Estimates, from a fitted model

ML-estimated polycrystalline shear modulus [GPa]:
TeS3, 9.9
CoGa8La2, 44.9
ZrN0.752C0.188, 165
Mn3SiTe4, 16.7
Ga6Cd3Zr2Sm2S19, 22.7
Au2Co0.01Fe0.99, 40.8
Pb0.0222Co0.7178Cd0.18Mg0.08Al1.99O4, 92
Er6Ge2S13, 34.5
Na3RuH8O7, 18.5
Tb5Ge2Sb2 (Cmce), 39.0
Co0.6Fe0.4Sn, 61
MgN (Fm-3m), 83
W2N, 152
ZnSi, 46.0
Os3In2Sr3Ba3O15, 55
Cd2Sr3F10, 32.4